A fitted model's guesses for known or invented materials (not calculations).

an ML model of the study of adsorption in HSE06+D4 (starting from r2SCAN's structures) run on RhPtMn4TiMg (F-43m, cubic), (100) surface plane finished: adsorption energy of H by HSE06+D4 = -0.81 eV
ML-r2SCAN run on Ga8Mg3 (C2/m, monoclinic), (10-1) surface plane finished: work function = 4.01 eV
ML-r2SCAN run on platinum (I-43m, cubic), As as a dilute alloying solute finished: heat of solution from its element = 0.07 eV
ML-r2SCAN run on Sn6Fe6GaNb4Ti2 (Pmm2, orthorhombic) finished: predicted band gap = 0.00 eV
ML-r2SCAN run on Y2LiO2N (R3m, rhombohedral), Y–N antisite pair, charge: 0 finished: energy to exchange two nearby atoms = 9.97 eV
ML-r2SCAN run on W4Ni3Fe4Nb2O26 (C2/c, monoclinic) finished: predicted band gap = 1.38 eV
ML-HSE06 run on Al3Zr2La15N9 (P-3m1, trigonal) finished: predicted band gap = 0.00 eV
ML-HSE06 run on strontium pyrovanadate (Imma, orthorhombic) finished: electronic permittivity = 4.97
ML-r2SCAN+rVV10 with HSE06 band edges run on ML SnS in contact with TaC (100) (remark: this method failed a lab check) finished: electron barrier = 0.54 eV
ML-r2SCAN with HSE06 band edges run on magnesium orthostannate (Imma, orthorhombic), tin-on-magnesium antisite (SnMg), growth conditions most conducive to defect formation (remark: further charges may be stable) finished: formation energy with Fermi level in mid gap = -0.97 eV
ML-r2SCAN+rVV10 with HSE06 band edges run on Zn2Be11SiS14 (C2/c, monoclinic), nickel in an interstitial position (Ni_i), growth conditions most conducive to defect formation (remark: further charges may be stable) finished: formation energy with Fermi level in mid gap = 1.45 eV
ML-r2SCAN run on amorphous Ge43Sn4Se53 (remark: a learned potential made the glass) finished: static dielectric constant = 21.0
ML-r2SCAN run on Ni5Ti4 (I4/mmm, tetragonal), (310) surface plane finished: work function = 3.95 eV
ML-r2SCAN+rVV10 run on CuPt3Ag2Se8 (R-3m, rhombohedral) finished: bulk modulus = 82 GPa
ML-r2SCAN+U run on FeSr2SbO6 (C2/m, monoclinic), (20-1) surface plane finished: ionization potential = 4.42 eV
ML-HSE06 run on non-crystalline SiMgOxNy (Si:Mg = 53:47, O:N = 61:39) (remark: a learned potential made the glass) finished: predicted gap with tail states = 4.07 eV
ML-r2SCAN+rVV10 run on Li8F4O8 (P21) finished: predicted band gap = 1.62 eV
ML-r2SCAN with HSE06 band edges run on Ni2In3 on c-BN(110) (remark: this method failed a lab check) finished: electron barrier = 2.40 eV
ML-r2SCAN+rVV10 on a learned potential's paths run on Ga12CdGe3Te23 (Cmm2, orthorhombic), germanium diffusion via vacancies, ion charge: 2, path: the easiest finished: migration barrier = 1.51 eV
ML-r2SCAN and r2SCAN+rVV10 run on Tl2KBSe3 (P2_1/m, monoclinic) finished: electronic permittivity = 6.72
ML-r2SCAN+D3 run on amorphous Si19As13S68 (remark: a learned potential made the glass) finished: predicted gap without tail states = 2.63 eV
ML-HSE06 with spin–orbit coupling run on ZnTe/InAlSb (18.75% In) interface on a (110) InAs0.8125Sb0.1875 substrate (remark: this method failed a lab check) finished: hole barrier from the first layer into the second = -0.51 eV
ML-r2SCAN run on Zn4AuY5 (P4/mmm, tetragonal) finished: energy of formation = -0.50 eV per atom
ML-HSE06 with spin–orbit coupling run on AlGaAs (50% Al)/SiGe (87.5% Ge) interface on a (001) InP substrate (remark: this method failed a lab check) finished: electron barrier from the first layer into the second = -0.45 eV
ML-r2SCAN with HSE06's shift run on non-crystalline Si0.8Nb0.15Lu0.05O2.05 (remark: a learned potential made the glass; this method failed a lab check) finished: predicted Tauc gap = 4.90 eV
ML-r2SCAN+rVV10 run on Al8AsP7 (F-43m), temperature: 300 finished: mean lattice thermal conductivity with one isotope of each element at 300 K by the Boltzmann equation in r2SCAN = 64 W/(m K)
ML-HSE06 run on VCaRb2F6 (Fm-3m, cubic) finished: electronic permittivity = 2.16
ML-PBEsol run on V2Th2C3 (C2/m, monoclinic) finished: bulk modulus = 163 GPa
ML-r2SCAN run on Ga8Al7S2SiNb14 (Fmm2), (100) surface finished: adsorption energy of O by r2SCAN = -1.81 eV
ML-HSE06 run on palladium selenite (P2_1/m, monoclinic), nitrogen substituting for oxygen (NO) (remark: further charges may be stable) finished: transition level above valence band (0/-1) = 1.46 eV
ML-r2SCAN run on As4ON6 (P1, triclinic) (remark: without LO-TO splitting) finished: top optical phonon = 1237 cm⁻¹
ML-r2SCAN+rVV10 run on TlScS3 (I4_1/amd, tetragonal), (001) surface plane finished: surface energy = 0.37 J/m²